Estimates, from a fitted model

Columns: ML-estimated thermal conductivity [W/(m K)]; ML-estimated formation enthalpy [eV/atom]; ML-estimated volume per atom [Å³ per atom]; ML-estimated bulk modulus [gigapascals]; ML-estimated highest zone-center phonon frequency [THz]
ScAsSrS4 1.11, -1.52, 23, 41.5, 12.1
NaBI4 0.75, -0.55, 38, 9.7, 18.3
C14H14I6Pt 2.31, 0.03, 15.5, 10.6, 104
Pr4Sc4MnSe6O7 1.93, -2.94, 18.2, 99, 16.1
Zn5(BO3)3F 3.45, -2.24, 11.2, 109, 40.4
PrCoAs 3.20, -0.94, 19.8, 99, 7.81
Ga0.8622Sc0.0958Al0.0394Se1.0026 2.80, -0.92, 24, 43.8, 10.6
Ba2SmCu3N7 2.15, -0.41, 14.8, 87, 30.1
YW 21.7, 0.14, 23, 103, 5.84
Cs3Bi2Br6Cl3 0.220, -1.45, 37, 13.3, 7.33
Ag3TaS3.9Se0.1 0.79, -0.53, 25, 24.7, 12.3
Tl3AsO3 0.77, -1.00, 20, 25.5, 19.6
Nd3Cu4Ga4 11.2, -0.50, 19.2, 81, 6.33
CuCr0.98Sn1.02S4 (Fd-3m) 1.31, -0.65, 18.9, 79, 11.4
Ho2As7Pt12 5.8, -0.63, 16.8, 171, 7.48
SrZnSi 4.41, -0.45, 24, 54, 9.21
lutetium bromide 1.48, -2.12, 33, 17.7, 6.25
K4Sn3Ge4Pb3Se16 0.450, -0.63, 29, 21.5, 8.19
NdSb2Fe 6.8, -0.68, 23, 74, 6.22
La0.95Nd0.05SbSe2O 1.36, -1.79, 24, 55, 12.6
Ba4Ga0.7In0.3AgSe6 0.62, -1.70, 30, 42.5, 6.88
Li0.8K0.2BiSe2 0.66, -0.72, 25, 37.3, 7.02
CdH2 3.70, 0.17, 12.4, 28.4, 42.2
CeSr4Si 0.66, -0.27, 43, 18.8, 5.76